Within ML-r2SCAN+rVV10 shifted to the HSE06 gap, C₇H₈BBrO₃ [P1̄] is found to have a birefringence Δn at 589 nm of 0.43.
Within ML-r2SCAN+rVV10 shifted to the HSE06 gap, Ag₂SrBr₄ [I4̄2d] is found to have a birefringence Δn at 589 nm of 0.032.
Within ML-r2SCAN shifted to the HSE06 gap, Cr₂Mg₃F₁₂ [P2₁/c] is found to have a birefringence Δn at 589 nm of 0.0194.
CuK₂Br₄ [Cmce] was studied in ML-r2SCAN+rVV10 shifted to the HSE06 gap, where its birefringence Δn at 589 nm equals 0.47.
VRb₂KBr₅ [Immm] was studied in ML-r2SCAN+U+rVV10 shifted to the HSE06 gap, where its birefringence Δn at 589 nm equals 0.0237.
Ce5H9O3S [P-1] was studied in ML-r2SCAN+rVV10 shifted to the HSE06 gap, where its birefringence Δn at 589 nm equals 0.097.
Within ML-r2SCAN shifted to the HSE06 gap, AlLa₄LiO₈ [Cmmm] is found to have a birefringence Δn at 589 nm of 0.044.
CrMnNa₃O₈ [R3m] was studied in ML-r2SCAN shifted to the HSE06 gap, where its birefringence Δn at 589 nm equals 0.124.
Si₂₄OSe₄₇ [P1] was studied in ML-r2SCAN shifted to the HSE06 gap, where its birefringence Δn at 589 nm equals 0.114.
Ta₄CuNa₇Sb₄O₂₄ [P4̄] was studied in ML-r2SCAN shifted to the HSE06 gap, where its birefringence Δn at 589 nm equals 0.045.
Within ML-r2SCAN shifted to the HSE06 gap, BiLaBaO₄ [Imma] is found to have a birefringence Δn at 589 nm of 0.049.
SrB₂N₆ [Cmce] was studied in ML-r2SCAN+rVV10 shifted to the HSE06 gap, where its birefringence Δn at 589 nm equals 0.45.
Within ML-r2SCAN+rVV10 shifted to the HSE06 gap, AlRbCs₂N₂ [Ibam] is found to have a birefringence Δn at 589 nm of 0.215.
Within ML-r2SCAN shifted to the HSE06 gap, Y4FeGeO8N [P21/c] is found to have a birefringence Δn at 589 nm of 0.081.
TiAs₄O₁₂ [C2/c] was studied in ML-r2SCAN shifted to the HSE06 gap, where its birefringence Δn at 589 nm equals 0.071.
Within ML-r2SCAN shifted to the HSE06 gap, ZnLaKO₃ [Cmcm] is found to have a birefringence Δn at 589 nm of 0.086.
InSrS₂ [P2₁/m] was studied in ML-r2SCAN shifted to the HSE06 gap + spin-orbit coupling, where its birefringence Δn at 589 nm equals 0.40.
C₄₂H₂₂N₈S₂ [C2] was studied in ML-r2SCAN+rVV10 shifted to the HSE06 gap, where its birefringence Δn at 589 nm equals 1.15.
Within ML-r2SCAN+rVV10 shifted to the HSE06 gap, O16H14NiN8 [P21/c] is found to have a birefringence Δn at 589 nm of 0.28.
CsP(SeO3)2 [Pca21] was studied in ML-r2SCAN+U shifted to the HSE06 gap, where its birefringence Δn at 589 nm equals 0.076.
Within ML-r2SCAN shifted to the HSE06 gap, SrRb₂K₂Br₃F₃ [R3̄c] is found to have a birefringence Δn at 589 nm of 0.0169.
Within ML-r2SCAN shifted to the HSE06 gap, BeBa₂SeO₆ [C2/m] is found to have a birefringence Δn at 589 nm of 0.027.
C8H8Br2O [P21] was studied in ML-r2SCAN+rVV10 shifted to the HSE06 gap, where its birefringence Δn at 589 nm equals 0.212.
Within ML-r2SCAN+U shifted to the HSE06 gap, Co₃Sr₅O₁₂Cl [P2₁] is found to have a birefringence Δn at 589 nm of 0.160.